{"formula": "Cu2GaHf2", "sg": "P4/mbm", "xc": "ML-r2SCAN", "rms Fermi velocity [×10⁵ m/s]": 3.90}
{"formula": "BiIn4S8Sn", "sg": "R3m", "xc": "ML-r2SCAN+rVV10", "rms Fermi velocity [×10⁵ m/s]": 4.97}
{"formula": "Au6Pt6WZn3", "sg": "P63mc", "xc": "ML-r2SCAN", "rms Fermi velocity [×10⁵ m/s]": 4.39}
{"formula": "In3Pt2", "sg": "P4/mbm", "xc": "ML-r2SCAN", "rms Fermi velocity [×10⁵ m/s]": 9.0}
{"formula": "SrNi2Sn", "sg": "Pnma", "xc": "ML-r2SCAN", "rms Fermi velocity [×10⁵ m/s]": 2.96}
{"formula": "Al12NiY4", "sg": "Im-3m", "xc": "ML-r2SCAN", "rms Fermi velocity [×10⁵ m/s]": 5.61}
{"formula": "CoNi2Sc4", "sg": "C2/m", "xc": "ML-r2SCAN", "rms Fermi velocity [×10⁵ m/s]": 2.95}
{"formula": "Au7Ru", "sg": "Im-3", "xc": "ML-r2SCAN", "rms Fermi velocity [×10⁵ m/s]": 4.45}